Rough figures, taken from calculations and perturbed at random

approximate HSE06 gives the 1NN complex of N at an interstitial site with Ta occupying one Hf site in baddeleyite-type HfO2 (remark: Ta_Hf–N_i can rearrange into a lower defect; N_i(-3) can rearrange into a lower defect; the host may rearrange around N_i(-3); N_i can rearrange into a lower defect) a binding energy at E_F = the conduction band's bottom of -0.18 eV. approximate HSE06 gives Sb on Ge's site next to interstitial O in germanium a charge-neutral pair binding energy of -0.1 eV. approximate HSE06 gives a complex of the P-on-S substitution and F occupying one S site at nearest-neighbour separation in bulk 2H-MoS2 a binding energy with the Fermi level at the conduction band's bottom of -0.02 eV. approximate HSE06 gives the Be_Ga-Si_Ga pair in wurtzite GaN (space group P63mc) a pair binding energy for a Fermi level at the valence band's top of 0.02 eV. approximate HSE06 gives the first-neighbour pair formed by a single Ca atom replacing Ga and F substituting for O in β-Ga2O3 (space group C2/m) a defect-pair binding energy for Ca_Ga(0) + F_O(+1) → Ca_Ga–F_O(+1) of 0.55 eV. approximate HSE06 gives a complex of C replacing a N atom and substitutional O on the N sublattice in β-Si3N4 a pair binding energy at total charge +2 of -0.57 eV. approximate HSE06 gives a complex of Sc substituting for Al and a single C atom replacing N at nearest-neighbour separation in wurtzite AlN (space group P63mc) a binding energy (positive if they attract) (between neutral defects) of 0.52 eV. approximate HSE06 gives Al on La's site next to Ge on La's site in hexagonal La2O3 a pair binding energy at total charge -3 of 0.43 eV. approximate HSE06 gives an extra, interstitial oxygen atom beside a fluorine interstitial in SiGe, ordered as zinc blende (the real alloy is random) (remark: F_i(+1) can rearrange into a lower defect; F_i can rearrange into a lower defect) a pair binding energy at total charge +1 of 0.88 eV. approximate HSE06 gives a nearest-neighbor pair of nitrogen replacing an oxygen atom and a K_Sn substitution in litharge-type SnO a complex binding energy with E_F at the valence band's top of -0.59 eV. approximate HSE06 gives substitutional Ta on the Hf sublattice beside substitutional Ga on the Hf sublattice in HfZrO4 (space group Pc) (an ordered alloy) (remark: some electrons of Ga_Hf–Ta_Hf(-4) may be the host's own; the host may rearrange around Ga_Hf–Ta_Hf(-4); some electrons of Ta_Hf(-3) may be the host's own) an association energy for Ga_Hf(-1) + Ta_Hf(-3) → Ga_Hf–Ta_Hf(-4) of 0 eV. approximate HSE06 gives one N atom in place of a host Si atom and the Bi_Si substitutional defect on neighbouring sites in silicon a binding energy when E_F lies at mid-gap of 1.47 eV. approximate HSE06 gives a single C atom replacing O paired with one F atom in place of a host O atom at nearest-neighbour distance in bixbyite In2O3 (space group Ia-3) a complex binding energy for total charge -1 of 0.28 eV. approximate HSE06 gives carbon at a silicon site next to a Cu_i interstitial in α-quartz SiO2 (remark: C_Si–Cu_i can rearrange into a lower defect) a binding energy (positive if they attract) (C_Si(0) + Cu_i(+1) → C_Si–Cu_i(+1)) of -0.23 eV.